Values estimated by a neural network:

Calculations on the (110) surface of Mg5Zn3O8 (space group P4/mmm) with ML-r²SCAN+U yield a surface energy of 0.98 J/m².

Calculations on the point defect C_O in Al2Si2O7 (space group C2/m, No. 12) (in the growth that favours it most) with ML-r²SCAN with HSE06 band edges (remark: further charges may be stable) yield a formation energy with Fermi level in mid gap of 3.85 eV.

Calculations on SrBaCuO3 (space group C2/m, No. 12) with ML-r²SCAN and HSE06 yield an electronic permittivity of 4.43.

With ML-r²SCAN+rVV10 with HSE06 band edges, we obtain for the interface between TiN (001) and ZnWO4 (010) an electron barrier of 0.16 eV.

With ML-r²SCAN, we obtain for BiSbS3 (space group P2_1/c, No. 14) an electronic permittivity by r2SCAN of 9.4.

With ML-r²SCAN with HSE06 band edges, we obtain for Mn on Cu's site in Cu2MnSiTe4 (space group I-42m) (remark: further charges may be stable) a transition level above valence band (0/-1) of 1.35 eV.

Calculations on Ta3O2 (space group P6_3/mcm, No. 193) with ML-r²SCAN yield an energy of formation of -1.62 eV per atom.

Calculations on Sr6Ni7F26 (space group Immm, No. 71) with ML-r²SCAN+U yield an energy of formation of -3.18 eV per atom.

With ML-r²SCAN, we obtain for BaUZrO6 (space group P-31c, No. 163) (temperature: 300) a mean lattice thermal conductivity with one isotope of each element at 300 K by the Boltzmann equation in r2SCAN of 2.95 W/(m K).

Calculations on the La–Au antisite pair in LaRhAu2 (space group I4/mmm, No. 139) (charge: 0) with ML-r²SCAN yield an energy to exchange two nearby atoms of 2.62 eV.

Calculations on LuCuTe2 (space group P3m1, No. 156) with ML-r²SCAN yield a mean electron mass of 0.54 electron masses.

With ML-HSE06 with spin–orbit coupling, we obtain for AlAs0.875P0.125/Al0.125In0.875As0.5625Sb0.4375 on AlAs0.8125P0.1875(001) (remark: this method failed a lab check) an electron barrier from the first layer into the second of -0.41 eV.

Calculations on CsTc3Te2Se2Br2 (space group P-1) with ML-HSE yield a predicted band gap of 1.52 eV.

Calculations on Nb0.82Mg0.18O1.046N0.789 glass with ML-r²SCAN (remark: a learned potential made the glass) yield a static dielectric constant of 28.4.

With ML-r²SCAN, we obtain for Y3Sr3RhCuAu (space group P-6, No. 174) a shear modulus of 14.2 GPa.

Calculations on non-crystalline W60Mo24Zr16 with ML-r²SCAN (remark: a learned potential made the glass; the modulus is about 15% above a fully relaxed glass's) yield a Young's modulus of 167 GPa.